Output of a DFT surrogate for known or invented materials (not calculations):

[ML-DFT-r2SCAN] Y3UK4S8 (R-3m, #166): plasma frequency = 0.68 eV
[ML-DFT-HSE06] N4H14BrGdO9 (C2/c, #15): estimated band gap = 5.66 eV